Machine-learning estimates, not calculations

Formula & Case & Method & Remark & Transition level above valence band (-1/-2) [eV] \\
\hline
diamond & Au_C-Mn_i pair & ML-predicted HSE06 & shallow levels aren't counted & 4.64 \\